Approximate values from a learned model for known or invented materials (not simulated directly)

crystal, space group, case, theory, remark, result
N8 Ti7 V1, No. 225, "N vacancy (Va_{N}) diffusion, path: the easiest", ML-r2SCAN on a learned potential's paths, -, barrier height for migration 3.63 eV
B2 Hf1 Mn1 V1, No. 127, (110) surface, ML-r²SCAN, -, E_vac − EF 3.99 eV
B8 N1 Ti5, No. 166, (022̄1) surface, an ML model of the study of adsorption in HSE06+D4 (starting from r2SCAN's structures), -, ΔE_F* (HSE06+D4) -2.09 eV
rhenium/gallium phosphide (001) Schottky contact, -, -, ML-r²SCAN, -, specific interface energy γi 1.34 J/m2
amorphous La81Al19 oxynitride with 32% N, -, -, ML-r²SCAN, a learned potential made the glass, formation energy -2.56 eV atom⁻¹
film of Im3̄m niobium(110) on Pn3̄m SiC₂N₄(110), -, -, ML-r2SCAN+rVV10 with HSE06 band edges, this method failed a lab check, n-type Schottky barrier 2.76 eV
Al2 Mg1 S4, No. 164, temperature: 300, ML-r²SCAN, -, "isotopically pure average lattice thermal conductivity at room temperature (r2SCAN, BTE) 17.9 W/(m K)"
non-crystalline (SiO₂)₀.₄₇₈(MgO)₀.₄₃₅(Y₂O₃)₀.₀₄₉(Ta₂O₅)₀.₀₃₈, -, -, an ML model of a learned potential, -, ρ_mass 3.39 g/cm^3
GaSiTe bilayer, -, -, ML-r2SCAN+rVV10, this method failed a lab check, work of adhesion 0.255 J/m2
Cu1 Er3 S7 Sn1, No. 173, "interstitial H, defect formation energy minimized over growth conditions", ML-r2SCAN with HSE06 band edges, further charges may be stable, formation energy ΔEf with the Fermi level at the center of the bandgap 1.53 eV
Cr3 Mn5 Pt2 Ru4 Si8 Y2, No. 156, -, ML-r²SCAN, -, B0 147 GPa
Al2 Pt9 W1, No. 123, -, ML-r²SCAN, -, B0 262 GPa
B1 O7 Sb1 Zn3, No. 33, -, ML-r²SCAN, -, predicted energy band gap 2.26 eV
amorphous Sb83Te17 oxide, -, -, ML-r2SCAN+rVV10, a learned potential made the glass, mass density ρm 5.75 g/cm^3
Er₅Si₃/aluminum nitride (0001) Schottky contact, -, -, ML-r²SCAN, -, specific interface energy γi 1.53 J/m2
IrTaO4, I41md, -, ML-r²SCAN, without LO-TO splitting, highest-frequency Γ mode without LO–TO splitting 843 cm^-1
C1 La1 Ta1, No. 129, -, ML-r2SCAN+rVV10, -, Drude plasma energy ħΩ_p 3.95 eV
F6 Mn3 O6 Sb4, No. 217, -, ML-HSE, -, high-frequency dielectric constant ε∞ 3.37
F2 Mn1, No. 136, "F–Mn exchange defect, charge: 0", ML-r²SCAN, -, swap energy ΔE_swap for two nearby atoms 3.27 eV
tin diselenide monolayer in contact with antimony(011̄2), -, -, ML-r2SCAN+rVV10 with HSE06 band edges, this method failed a lab check, n-type Schottky barrier 0.13 eV
Pt(Ir) alloy at 900 K, -, -, ML-r²SCAN, -, Gibbs free energy of grain boundary segregation 0.05 eV
hafnium disulfide monolayer in contact with tantalum(110), -, -, ML-r2SCAN+rVV10, -, unrelaxed work of separation W_sep 2.54 J/m2
In21Ga3AgBi15, P-3m1, -, ML-r2SCAN+rVV10, -, B0 42.5 GPa
C₉H₁₂N₄S, No. 2, -, ML-r2SCANh, -, static εr 4.02